Properties predicted by machine learning (not simulated directly)

V₁₆PdMg₇O₄₈ (space group P-1, #2) / ML-DFT-r2SCAN / bulk modulus 72 GPa